orthorhombic Sr2Zn5Au (space group Cmcm)
functional: ML-DFT (r2SCAN)
estimated E_gap: 0.0 eV

cubic W2MnRu(331) slab (space group Fm-3m)
functional: ML-DFT (r2SCAN)
workfunction: 4.5 eV

monoclinic CrH2F12 (space group P2_1/c)
functional: ML-r2SCAN+U
modulus of rigidity: 6 GPa

tetragonal Sc5Mn(203) slab (space group P4/mmm)
functional: ML-DFT (r2SCAN)
workfunction: 3.3 eV